Task: estimate the ML-r2SCAN meta-GGA result for Nb3AlW10 (P3m1).
Answer: ωp 4.26 eV

Q: What does ML-r2SCAN+rVV10, quasi-harmonic to first order give for KMgCdBiSb2 (F222)?
A: The r²SCAN orientation-averaged coefficient of linear thermal expansion at 300 K is 17.9 10⁻⁶/K.